Compound	Space group	Case	Theory	Result
amorphous SiTeSeS (atomic ratio Si:Te:Se:S = 13:36:48:3)	-	-	an ML model of a learned potential	density ρ 4.35 g/cc
amorphous Si21.5Sr15.4Ti1.5O61.5	-	-	an ML model of a learned potential	density ρ 3.31 g/cc
Ti8Mn8Nb3RhW	P3m1	-	ML-r2SCAN	ΔE_f -0.14 eV atom⁻¹
PdSeS	P212121	Se migration by the interstitial mechanism, charge: 1, path: the easiest	ML-r2SCAN on a learned potential's paths	migration energy barrier 0.49 eV